Estimates from a network trained on simulations for materials that may not exist (not simulated directly)

Q: What does ML-DFT-r2SCAN give for NaCuHfSe3 in #62 (at 300 K)?
A: The isotopically pure lattice thermal conductivity is 1.22 W/(m K).

Q: What does ML-DFT-r2SCAN give for Ba2BiSbO6 in Cmc21 (at 300 K)?
A: The isotopically pure lattice thermal conductivity is 1.37 W/(m K).